These calculated values have been blurred a little, so none is exact

Task: estimate the approximate HSE06 result for a Ge–vacancy defect pair (Ge_{Al}–Vac_{N}) in AlN (aluminum nitride).
Answer: Eb for Ge_{Al}¹⁺ + Vac_{N}¹⁻ → (Ge_{Al}-Vac_{N})⁰ (energy cost of separating the pair) 2.6 eV

Task: estimate the approximate HSE06 result for a Si–vacancy defect pair (Si_{Hf}–Vac_{Hf}) in ferroelectric orthorhombic hafnium oxide (remark: Si_Hf–v_Hf(-4) may not be converged; v_Hf(-4) may not be converged; v_Hf can rearrange into a lower defect).
Answer: Eb for Fermi energy at mid-gap (energy cost of separating the pair) 1.15 eV